{"formula": "Na0.5Ag0.5TaO3/LaGa0.75In0.25O3 on LSAT(001)", "xc": "an ML model of a dielectric-dependent hybrid+SOC", "remark": "this method failed a lab check", "valence band offset of Na₀.₅Ag₀.₅TaO₃ with respect to LaGa₀.₇₅In₀.₂₅O₃ [eV]": 0.70}
{"formula": "Ag₄FeSn₃Sr₂", "sg": "P-4m2, No. 115", "xc": "ML-DFT (r2SCAN)", "incompressibility [GPa]": 61}